Estimates, from a fitted model

Each compound, then its ML-estimated elastic constant C33 [GPa]
ScO12 is 25.7
Y0.6Ce0.4 is 56
DyFe2P2C is 239
K2ZrGa2S6 is 53
Sr0.8Ba0.2HF is 78
Y0.85Dy0.15Ni2B2C is 263
Mg0.029Hf0.029Al0.3768Ga0.5652N is 343
Cs3N is 24.1
SnNi2YB2 is 230
CuMg2ClO2 (R-3m) is 171
WRbKO4 is 40.0
YLiCl4 is 51
Ir3Al is 466
Mg0.98Co0.02H2O2 is 49.0
Re3Fe5Ce2 is 253
AgLiSGe4 is 90